A fitted model's guesses for possibly hypothetical materials.

[ML-r2SCAN] Sr₂CdHgO₄ (space group R3̄m, rhombohedral): isotope-pure κph at T = 300 K, averaged over directions (BTE, r2SCAN) = 7 W m⁻¹ K⁻¹